Machine-learning estimates, not calculations

Task: estimate the ML-r2SCAN result for Sc migration by the interstitial mechanism in Al2O3 [R-3c] (corundum, charge +1).
Answer: migration barrier 2.59 eV